Machine-learning estimates, not calculations

Calculations on P4/mmm NbRu(101) on Cmc21 WP2(010) with surrogate r2SCAN+rVV10 yield a work of separation of 3.2 J/m².
Calculations on P4/mbm Hf3Si2(100) on Pnma CaZrO3(010) with surrogate r2SCAN+rVV10 (remark: this method failed a lab check: work of separation) yield a work of separation of 1.9 J/m².
Calculations on SnF$_4$(001) [I4/mmm] covered by ThRh$_3$(100) [Pm$\bar{3}$m] with surrogate r2SCAN+rVV10 (remark: this method failed a lab check: work of separation) yield a work of separation of 1.3 J/m².
With surrogate r2SCAN+rVV10, we obtain for R-3m LiRhO2(10-14) on Fddd SrN6(001) a work of separation of 1 J/m².
Calculations on Ti(0001) [P6$_3$/mmc] covered by ThSe(100) [Fm$\bar{3}$m] with surrogate r2SCAN+rVV10 yield a work of separation of 2.3 J/m².
With surrogate r2SCAN+rVV10, we obtain for Pnma Nb2C(201) on R32 Ni3Se2(10-11) a work of separation of 2.8 J/m².
Calculations on SiC(100) [F$\bar{4}$3m] covered by Ba$_2$HfS$_4$(001) [I4/mmm] with surrogate r2SCAN+rVV10 yield a work of separation of 1.6 J/m².
With surrogate r2SCAN+rVV10, we obtain for Pbcn W2C(010) on Pnma Sn2S3(001) (remark: this method failed a lab check: work of separation) a work of separation of 2.5 J/m².
Calculations on Co(0001) [P6$_3$/mmc] covered by Os(10$\bar{1}$1) [P6$_3$/mmc] with surrogate r2SCAN+rVV10 yield a work of separation of 5.5 J/m².
With surrogate r2SCAN+rVV10, we obtain for OsAs$_2$(101) [Pnnm] covered by TiN(100) [Fm$\bar{3}$m] (remark: this method failed a lab check: work of separation) a work of separation of 1.6 J/m².
With surrogate r2SCAN+rVV10, we obtain for Fm-3m ZrN(100) on C2/m Sc2Si2O7(010) (remark: this method failed a lab check: work of separation) a work of separation of 1.7 J/m².
Calculations on F-43m ZnS(110) on Pnnm PtO2(110) with surrogate r2SCAN+rVV10 yield a work of separation of 1.3 J/m².